compound	symmetry	system	theory	formation energy [eV]
orthorhombic CoInSi$_2$	No. 63	neutral In vacancy defect, In-rich chemical potentials	ML-r²SCAN	0.53
tetragonal PtTa	No. 129	neutral Ta vacancy defect, Ta-rich chemical potentials	ML-r²SCAN	3.06
orthorhombic C$_2$MnTh	No. 38	neutral C vacancy defect, C-rich chemical potentials	ML-r²SCAN	1.14
hexagonal BiCu$_4$GaO$_7$	No. 194	neutral Cu vacancy defect, Cu-rich chemical potentials	ML-r²SCAN	1.77